Estimates for ideal, clean interfaces

ML-estimated r2SCAN+rVV10 run on I4/m Ti5Se4(100)/P4132 Ta3Al2C(100) interface finished: work of separation = 1.85 J/m²